Properties predicted by machine learning for materials that may not exist:

When Sb incorporated on the Ge sublattice in orthorhombic GeS (Pnma) is calculated with ML-HSE06 (remark: further charges may be stable), the trap level E_t − E_v (+/0) is 1.42 eV.

We ran ML-HSE06+D3 on tetragonal In₂MgSiAs₄ (I4̄2m) and found that its formation energy from the elements is -0.34 eV atom⁻¹.

We ran ML-r2SCAN+rVV10 on the Os(0001)/Ta-terminated Ta₂B(001) (CuAl2 type) interface (remark: this method failed a lab check) and found that its reversible work per unit area to separate the interface into two free surfaces is 6.12 J/m2.

When triclinic MgBaF₅ (P1̄) is calculated with ML-r2SCAN (remark: without LO-TO splitting), the ω_max(Γ) is 527 cm-1.